{"formula": "Cd(0001) on ThO2(111) (fluorite structure)", "xc": "ML-r2SCAN+rVV10", "remark": "this method failed a lab check", "W_sep [J/m^2]": 0.57}
{"formula": "a-Se0.59Sb0.24In0.17", "xc": "ML-r2SCAN+rVV10", "remark": "a learned potential made the glass", "elastic modulus [GPa]": 25.0}
{"formula": "TbNb6S8", "sg": "R-3, no. 148", "xc": "ML-r²SCAN", "B_0 [GPa]": 111}
{"formula": "amorphous Zr44Si40Cu16 oxide", "xc": "ML-r2SCAN+rVV10", "remark": "a learned potential made the glass", "elastic modulus [GPa]": 93}
{"formula": "CuPtO4", "sg": "P321, no. 150", "xc": "ML-r²SCAN", "shear modulus μ [GPa]": 80}
{"formula": "GaAsP (P fraction 0.1875)/InAlAs (In fraction 0.0625) heterojunction, pseudomorphic on In0.25Ga0.75As(001)", "xc": "ML-HSE06 with spin–orbit coupling", "remark": "this method failed a lab check", "conduction band discontinuity ΔE_c (positive if higher in the second layer) [eV]": 0.19}
{"formula": "WO3", "sg": "P21/c", "case": "Br on O's site, in the growth that favours it most", "xc": "ML-r2SCAN with HSE06 band edges", "remark": "further charges may be stable", "formation energy with the Fermi level at midgap [eV]": 0.09}
{"formula": "Ti7WC8", "sg": "P63/mmc", "xc": "ML-r²SCAN", "enthalpy of formation [eV/atom]": -0.87}
{"formula": "Ge7Sn covered by a-Al0.5P0.5O1.22N0.52", "xc": "ML-r2SCAN with hybrid band edges", "remark": "a learned potential made the glass; this method failed a lab check", "conduction band discontinuity ΔE_c (positive if higher in the insulator) [eV]": 3.96}
{"formula": "amorphous aluminum bismuth lanthanum oxynitride (Al0.45Bi0.31La0.24O1.306N0.129)", "xc": "ML-r²SCAN", "remark": "a learned potential made the glass", "total dielectric constant (electronic + ionic)": 17.5}
{"formula": "CaSnO3/Sr0.5Pb0.5TiO3 heterojunction, pseudomorphic on CaHf0.75Ge0.25O3(001)", "xc": "an ML model of a dielectric-dependent hybrid with spin–orbit coupling", "remark": "this method failed a lab check", "conduction band discontinuity ΔE_c (positive if higher in the second layer) [eV]": -0.59}
{"formula": "TlYS2", "sg": "R-3m, no. 166", "xc": "ML-r²SCAN", "electronic part of the relative permittivity at the r²SCAN level": 6.58}